| formula | symmetry | functional | remark | highest Γ-point phonon frequency [1/cm] |
|---|---|---|---|---|
| ScTi4AlN2O8 | Cmcm | ML-DFT-r2SCAN | without LO-TO splitting | 837 |
| YAgTeSe | P2_1 | ML-r2SCAN+rVV10 | without LO-TO splitting | 191 |
| Li4Mn3Ti5O16 | R-3m | ML-r2SCAN0 | without LO-TO splitting | 787 |
| Mg3ZnTe4 | P-4m2 | ML-r2SCAN+rVV10 | without LO-TO splitting | 288 |
| Li2UW2O10 | P-1 | ML-DFT-r2SCAN | without LO-TO splitting | 954 |
| PbIn2SnO8 | Cmmm | ML-r2SCAN+U | without LO-TO splitting | 739 |
| Mn(N2H5)2(SO4)2 | P-1 | ML-r2SCAN+U+rVV10 | without LO-TO splitting | 3507 |
| CsMgPuS3 | Cmcm | ML-r2SCAN+rVV10 | without LO-TO splitting | 377 |